Rough figures, taken from calculations and perturbed at random

At the approximate DFT-HSE06 level, a complex of fluorine at the carbon position and vanadium at the silicon position in 4H-SiC (remark: F_C–vanadium_Si(+4) may not be converged) shows a transition level below conduction band (+4/+3) of 2.9 eV.
According to approximate DFT-HSE06, Ca on Al's site next to Hf on Al's site in wurtzite AlN (space group P63mc) has a binding energy (positive if they attract) (Fermi level at the valence band's top) of -0.18 eV.
At the approximate DFT-HSE06 level, interstitial hafnium diffusion in bixbyite Sc2O3 (space group Ia-3) (2+ charge state, unpaired electrons: 2) shows a migration barrier (in all three dimensions) of 2.24 eV.
According to approximate DFT-r2SCAN, Al migration by the vacancy mechanism in Rh (space group Fm-3m) (fcc, on Rh's site, paired with a vacancy of Rh) has a migration barrier (in all three dimensions) of 1.44 eV.
According to approximate DFT-HSE06, the B_Be-F_O complex in bromellite (BeO) (remark: B_Be–F_O(-3) can rearrange into a lower defect; B_Be–F_O can rearrange into a lower defect) has a transition level above valence band (-2/-3) of 7.59 eV.
According to approximate DFT-HSE06, the Al_Zr-Ca_Zr complex in monoclinic ZrO2 (remark: the host may rearrange around Al_Zr–Ca_Zr(+1); a lower state of Al_Zr–Ca_Zr(+1) may be missing; the host may rearrange around Al_Zr–Ca_Zr(0)) has a transition level below conduction band (+1/0) of 4.87 eV.
At the approximate DFT-HSE06 level, Li on Zn's site next to interstitial F in InGaZnO4 (space group P2/m) (an ordered alloy) (remark: Li_Zn–F_i(+2) can rearrange into a lower defect; Li_Zn–F_i can rearrange into a lower defect; F_i(+1) can rearrange into a lower defect; F_i can rearrange into a lower defect) shows a binding energy (positive if they attract) (Li_Zn(+1) + F_i(+1) → Li_Zn–F_i(+2)) of 0.21 eV.
According to approximate DFT-HSE06, Nb on Hf's site next to a vacancy of Hf in monoclinic HfO2 (space group P21/c) (remark: Nb_Hf–v_Hf(-4) may not be converged; Nb_Hf–v_Hf can rearrange into a lower defect) has a transition level above valence band (-3/-4) of 5.23 eV.
At the approximate DFT-HSE06 level, the La_Al-Ti_Al complex in α-Al2O3 shows a binding energy (positive if they attract) (between neutral defects) of -0.05 eV.
According to approximate DFT-HSE06, the C_O-Zr_In complex in bixbyite In2O3 (space group Ia-3) (remark: the host may rearrange around C_O–Zr_In(+5); C_O–Zr_In(+5) may not be converged; C_O–Zr_In(+2) has rearranged away from the named sites) has a transition level above valence band (+5/+2) of 1.95 eV.
At the approximate DFT-r2SCAN level, interstitial tin diffusion in zincblende BN (space group F-43m) (2+ charge state) shows a migration barrier (in all three dimensions) of 6.57 eV.
According to approximate DFT-r2SCAN, Se migration by the vacancy mechanism in AlAs (space group F-43m) (zinc-blende, on As's site, paired with a vacancy of As, charge +2) (remark: The guest and the vacancy have formal charges of one sign, so they may repel, and be kept together only by the definition) has a migration barrier (in all three dimensions) of 2.25 eV.
According to approximate DFT-HSE06, La on Hf's site next to a vacancy of O in HfZrO4 (space group Pc) (an ordered alloy) has a transition level above valence band (+2/+1) of 0.36 eV.
According to approximate DFT-HSE06, the Mg_Si-Sn_Si complex in alpha-quartz SiO2 has a binding energy (positive if they attract) (Mg_Si(-2) + Sn_Si(0) → Mg_Si–Sn_Si(-2)) of 0.15 eV.
At the approximate DFT-HSE06 level, the Be_Ga-Hf_Ga complex in monoclinic Ga2O3 shows a binding energy (positive if they attract) (Be_Ga(-1) + Hf_Ga(+1) → Be_Ga–Hf_Ga(0)) of 0.34 eV.
According to approximate DFT-r2SCAN, Be migration by the interstitial mechanism in LiTaO3 (space group R3c) (rhombohedral, charge +2) has a migration barrier (within the (0 0 1) plane) of 0.29 eV.
At the approximate DFT-HSE06 level, the Sc_Mg-H_i complex in rocksalt MgO (remark: at or just beyond a band edge in HSE06) shows a transition level above valence band (0/-1) of 6.74 eV.
According to approximate DFT-r2SCAN, O migration by the interstitial mechanism in Ni (space group Fm-3m) (fcc) has a migration barrier (in all three dimensions) of 0.67 eV.
According to approximate DFT-r2SCAN, interstitial tungsten diffusion in zincblende InP (space group F-43m) (1+ charge state, unpaired electrons: 1) (remark: The search reached its limit of time before it had tried every likely hop, so a lower path is likelier than usual; If the spin changes on the way, to 3 unpaired electrons, the barrier in r2SCAN could be as low as 0.95 eV; If the spin changes on the way, to 3 unpaired electrons, the barrier in HSE06 could be as low as 0.78 eV) has a migration barrier (in all three dimensions) of 1.45 eV.
At the approximate DFT-HSE06 level, the As_N-Li_i complex in wurtzite GaN (space group P6_3mc) shows a transition level above valence band (+2/+1) of 0.01 eV.
At the approximate DFT-HSE06 level, N on O's site next to Si on Ge's site in rutile GeO2 (space group P42/mnm) (remark: N_O–Si_Ge(+4) has rearranged away from the named sites) shows a transition level above valence band (+4/0) of 0.68 eV.
At the approximate DFT-HSE06 level, the Al_Zn-V_S complex in sphalerite (ZnS) shows a binding energy (positive if they attract) (Al_Zn(+1) + v_S(0) → Al_Zn–v_S(+1)) of -0.04 eV.
At the approximate DFT-r2SCAN level, silicon-vacancy-assisted migration of silicon-site phosphorus in fluorite-type CoSi2 (space group Fm-3m) shows a migration barrier (in all three dimensions) of 2.4 eV.
At the approximate DFT-HSE06 level, the V_W-H_i complex in 2H-WSe2 (space group P6_3/mmc) shows a binding energy (positive if they attract) (Fermi level at the valence band's top) of 0.34 eV.
According to approximate DFT-HSE06, interstitial magnesium diffusion in zincblende GaAs (space group F-43m) (2+ charge state) has a migration barrier (in all three dimensions) of 1 eV.
At the approximate DFT-HSE06 level, the P_S-V_S complex in 2H-MoS2 (space group P6_3/mmc) (remark: P_S–v_S(-2) has its parts in two layers; P_S–v_S(-3) has its parts in two layers) shows a transition level below conduction band (-2/-3) of 0.07 eV.
At the approximate DFT-HSE06 level, the V_O-V_Zn complex in wurtzite ZnO shows a binding energy (positive if they attract) (v_O(+2) + v_Zn(-2) → v_O–v_Zn(0)) of 2.46 eV.
According to approximate DFT-HSE06, Pt on Si's site next to interstitial F in diamond cubic Si (space group Fd-3m) has a transition level above valence band (+1/0) of 0.37 eV.
According to approximate DFT-r2SCAN, Na migration by the interstitial mechanism in CaF2 (space group Fm-3m) (fluorite-type, charge +1) has a migration barrier (in all three dimensions) of 2.56 eV.
At the approximate DFT-HSE06 level, interstitial tin diffusion in orthorhombic Si2N2O (space group Cmc2_1) (neutral charge state) shows a migration barrier (along [0 0 1]) of 0.76 eV.
According to approximate DFT-HSE06, the Si_In-H_i complex in CuAu-I ordered In0.5Ga0.5As (space group P-4m2) (alloy with ordered site occupancy) has a binding energy (positive if they attract) (between neutral defects) of 0.51 eV.
At the approximate DFT-r2SCAN level, oxygen-vacancy-assisted migration of oxygen-site carbon in tetragonal SnO (space group P4/nmm) (neutral charge state) shows a migration barrier (within the (0 0 1) plane) of 1.45 eV.